Predictions of a model fitted to DFT (not simulated directly):

With ML-HSE06, we obtain for the (10-10) surface of Lu(OH)3 [P63/m] (from the bulk band edges) an ionization potential of 6.47 eV.
Calculations on the (11-20) facet of YInO3 (yttrium indate) [P63cm] (from the bulk band edges) with ML-HSE06 yield an ionization potential of 6.68 eV.
Calculations on the (001) facet of Er2HLiO3 [Immm] (from the bulk band edges) with ML-HSE06 (remark: 4f levels left out) yield an ionization potential of 5.58 eV.
With ML-r2SCAN, we obtain for the (112) surface of La9Y3W4N20 [I4/mcm] (from the bulk band edges) an ionization potential of 2.61 eV.
Calculations on the (110) facet of OsSbTa [F-43m] (from the bulk band edges) with ML-r2SCAN yield an ionization potential of 4.46 eV.
With ML-r2SCAN, we obtain for the (010) surface of Ba3Bi4O9 [Immm] (from the bulk band edges) an ionization potential of 4.29 eV.
With ML-HSE06, we obtain for the (100) surface of HgBeS2 [Pmn21] (from the bulk band edges) an ionization potential of 6.18 eV.
With ML-HSE06, we obtain for the (210) surface of AlSiNSeF2 [P21/c] (from the bulk band edges) an ionization potential of 7.28 eV.
With ML-HSE06, we obtain for the (201) surface of BaIn2GeS4 [C2221] (from the bulk band edges) an ionization potential of 4.53 eV.
With ML-HSE06, we obtain for the (2-1-12) surface of Ba7SrTa32O88 [P312] (from the bulk band edges) an ionization potential of 8.19 eV.
With ML-HSE06, we obtain for the (0001) facet of CrO6SrTe [P-31c] (from the bulk band edges) an ionization potential of 4.71 eV.
Calculations on the (101) surface of TaPO5 [P4/n] (from the bulk band edges) with ML-r2SCAN yield an ionization potential of 9.11 eV.